orthorhombic SnTeO₄ in Pnc2; ML-DFT (r2SCAN); largest piezoelectric shear constant d: 28.2 pC/N
LaHfPt2 in P4/mmm; ML-DFT (r2SCAN); RMS Fermi velocity: 5.59 ×10⁵ m/s
trigonal PtBaTeO₆ in P312; ML-DFT (r2SCAN); effective hole mass for density of states calculations: 11.6 m0
NaLa(CO3)2 in Pmc21; ML-DFT (r2SCAN); hole Fröhlich coupling constant: 7.9
orthorhombic GeTe₂ (germanium ditelluride) in Fdd2; ML-r2SCAN+rVV10 and r2SCAN; largest effective transverse piezoelectric coefficient of a clamped film: 0.111 C/m²
Hf2PdSi2 in P4/mbm; ML-DFT (r2SCAN); imaginary part of the interband dielectric function at 5 eV: 10.1
hexagonal Cd₂SbP₄ in P6₃, at 300 K; ML-DFT (r2SCAN); thermal diffusivity of the lattice: 1.37 mm²/s
monoclinic Cr₂FeBaO₈ (101̄) in C2/m; ML-r2SCAN+U; predicted surface gap: 0.50 eV
Ba3Rh2Bi4 in C2/m; ML-r2SCAN+rVV10; unscreened intraband plasma energy: 2.22 eV
monoclinic Nb₃NdO₉ (102̄) in P2₁, from the bulk band edges; ML-DFT (r2SCAN) (remark: 4f levels left out); EA: 3.93 eV
rhombohedral KBrO₃ (potassium bromate) in R3c; ML-r2SCAN shifted to the HSE06 gap; refractive-index anisotropy at 589 nm: 0.194
cubic InP (100) covered by cubic Ar (100); ML-r2SCAN+rVV10; shortest nearest-neighbor distance across the interface: 3.51 Å